Surrogate-model predictions

We ran ML-estimated r2SCAN+rVV10 on Rh(111) on Ca-ended CaSnO3(010) (orthorhombic perovskite structure) (remark: this method failed a lab check: a work of adhesion's change between two substrates) and found that its W$_{sep}$ is 1.27 J m⁻².
When V (110) on Pd$_{7}$Se$_{4}$ (010) is calculated with ML-estimated r2SCAN+rVV10, the W$_{sep}$ is 3.94 J m⁻².